Output of a DFT surrogate for real and hypothetical materials (not first-principles results)

Compound; Space group; Case; Theory; Remark; Result
SrYAs2Al2; P-3m1; -; ML-DFT (r2SCAN); -; reflectivity for light of wavelength 650 nm 38 %
Tb₂SbVO₆; P2₁/c; -; ML-r²SCAN+U; 4f moments left out; energy gain of the FM state over the most stable alternative spin configuration -2 meV per magnetic atom
BaSnO₃ (barium stannate); Pnma; (100) surface; ML-DFT (r2SCAN); -; predicted surface band gap 1.7 eV
Sc₃Mg₂Ag₄; P-3m1; -; ML-DFT (r2SCAN); -; volume-normalised absorption cross-section of a small spherical particle in water over 400–700 nm 27 μm²/μm³
CsRbH₂C₂O₄; R-3m; -; ML-DFT (r2SCAN); -; energy offset of the second conduction band from the first 0.2 eV
TmSc₃O₆; R3; -; ML-DFT (r2SCAN); -; E 219 GPa
Ta₁₁TcGe₂₄; Pmmm; -; ML-DFT (r2SCAN); -; F_vib(200 K) 11 meV/atom
ScAgVSi; Pmmm; -; ML-DFT (r2SCAN); -; shear wave velocity 3.1 km s⁻¹
PtC₂S₄O₁₆; P-1; (110) surface, from the bulk band edges; ML-hybrid DFT (HSE06); -; EA 4.5 eV
SrIr₄In₂Sn₄; I-42m; -; ML-r²SCAN shifted to the HSE06 gap; -; n at 589 nm 4.8
Ba2Sr3Fe4Br2O9; Cm; at 300 K; ML-r²SCAN+U; -; percentage contribution of four-phonon processes to the scattering of heat-carrying phonons 10
Ra₃ScNbO₆; P4₂/nnm; -; ML-DFT (r2SCAN); -; mean LO phonon frequency ω_LO 51 meV